Estimates for ideal, clean interfaces

TaN(10-10) [P-62m]/LaOCl(001) interface
functional: ML-predicted r2SCAN+rVV10
remark: this method failed a lab check: work of separation
interfacial work of separation: 0.76 J/m^2

MoC(10-10)/Nb5B6(010) interface
functional: ML-predicted r2SCAN+rVV10
interfacial work of separation: 5.42 J/m^2

Cr2AlC(0001)/Ca(111) interface
functional: ML-predicted r2SCAN+rVV10
interfacial work of separation: 2.49 J/m^2

Bi2Te2Se(0001)/Sr3GaN3(10-11) interface
functional: ML-predicted r2SCAN+rVV10
interfacial work of separation: 0.55 J/m^2

V(100)/BaS3(100) interface
functional: ML-predicted r2SCAN+rVV10
remark: this method failed a lab check: work of separation
interfacial work of separation: 4.26 J/m^2

SnF3(111)/hexagonal GaN(10-10) interface
functional: ML-predicted r2SCAN+rVV10
interfacial work of separation: 1.13 J/m^2

Mo2B(001)/TaRu(110) interface
functional: ML-predicted r2SCAN+rVV10
interfacial work of separation: 5.44 J/m^2

Ti(10-11)/YGe(010) interface
functional: ML-predicted r2SCAN+rVV10
interfacial work of separation: 3.13 J/m^2

Ag(110)/YH2(110) interface
functional: ML-predicted r2SCAN+rVV10
interfacial work of separation: 1.64 J/m^2

CuZn(110) on a rhombohedral trifluoride-structured AlF3(10−10) substrate
functional: ML-predicted r2SCAN+rVV10
remark: this method failed a lab check: a work of adhesion's change between two substrates
interfacial work of separation: 0.22 J/m^2

PtTe2(0001)/Ag2F(10-10) interface
functional: ML-predicted r2SCAN+rVV10
interfacial work of separation: 0.77 J/m^2

Pm-3m CoAl(100) on C2/m Pt3Si(110)
functional: ML-predicted r2SCAN+rVV10
interfacial work of separation: 4.56 J/m^2

P4/mmm NbIr(110) on P4/nmm BiOCl(001)
functional: ML-predicted r2SCAN+rVV10
remark: this method failed a lab check: work of separation
interfacial work of separation: 1.05 J/m^2

TaS2(0001)/NiS(02-21) interface
functional: ML-predicted r2SCAN+rVV10
interfacial work of separation: 0.63 J/m^2

Imm2 Cu2GeTe3(010) on P4/mmm CoPt(101)
functional: ML-predicted r2SCAN+rVV10
interfacial work of separation: 1.64 J/m^2

BaNbO3(111)/CdCl2(0001) interface
functional: ML-predicted r2SCAN+rVV10
remark: this method failed a lab check: work of separation
interfacial work of separation: 1.05 J/m^2

LaTe(100)/NaLuS2(0001) interface
functional: ML-predicted r2SCAN+rVV10
remark: this method failed a lab check: work of separation
interfacial work of separation: 0.3 J/m^2

Y(0001) on a TaN-terminated ε-Fe2N-structured Ta2N(10−11) substrate
functional: ML-predicted r2SCAN+rVV10
remark: this method has passed no lab check, and failed one on pairs that react
interfacial work of separation: 3.1 J/m^2

Ta2AlC(0001)/Te2O5(001) interface
functional: ML-predicted r2SCAN+rVV10
remark: this method failed a lab check: work of separation
interfacial work of separation: 3.52 J/m^2

ScSi(010)/YMg(110) interface
functional: ML-predicted r2SCAN+rVV10
interfacial work of separation: 1.8 J/m^2

CaPtO3(011)/CuBr(100) interface
functional: ML-predicted r2SCAN+rVV10
interfacial work of separation: 0.95 J/m^2

Fm-3m YH2(110) on P63/mmc Ti2AlN(0001)
functional: ML-predicted r2SCAN+rVV10
interfacial work of separation: 1.98 J/m^2

Mo5Ge3(101)/Ho(0001) interface
functional: ML-predicted r2SCAN+rVV10
interfacial work of separation: 3.54 J/m^2

Co2MnSi(110)/ZnAl2S4(110) interface
functional: ML-predicted r2SCAN+rVV10
remark: this method failed a lab check: work of separation
interfacial work of separation: 1.39 J/m^2

Pt5Se4(001)/NbIr3(100) interface
functional: ML-predicted r2SCAN+rVV10
interfacial work of separation: 2.95 J/m^2

ErMg(111)/MgSe2(100) interface
functional: ML-predicted r2SCAN+rVV10
remark: this method failed a lab check: work of separation
interfacial work of separation: 3.43 J/m^2

Os(0001)/GdNbO4(22-1) interface
functional: ML-predicted r2SCAN+rVV10
remark: this method failed a lab check: work of separation
interfacial work of separation: 1.71 J/m^2

TaN(10-10) [P-62m]/LaMg3(111) interface
functional: ML-predicted r2SCAN+rVV10
interfacial work of separation: 3.33 J/m^2

rhombohedral GeTe(11-20)/SnO2(101) interface
functional: ML-predicted r2SCAN+rVV10
interfacial work of separation: 0.79 J/m^2

ZrSiSe(001)/CrB(111) interface
functional: ML-predicted r2SCAN+rVV10
interfacial work of separation: 0.91 J/m^2

Mo3Al2C(100)/NbTe4(100) interface
functional: ML-predicted r2SCAN+rVV10
interfacial work of separation: 1.93 J/m^2

PtIn2(111)/Co2FeAl(111) interface
functional: ML-predicted r2SCAN+rVV10
interfacial work of separation: 2.56 J/m^2